Machine-learning estimates, not calculations

Interstitial Ta ($\mathrm{Ta_{i}}$) diffusion in 4H-carborundum (triply positive) was studied in ML-HSE06, where its migration barrier equals 2.18 eV. A substitutional Zn impurity at the Ga site adjacent to a substitutional K impurity at the Ga site in gallium mononitride was studied in estimated HSE06, where its binding energy E$_b$ (Fermi level at the valence band maximum, energy cost of separating the pair) equals 1.04 eV.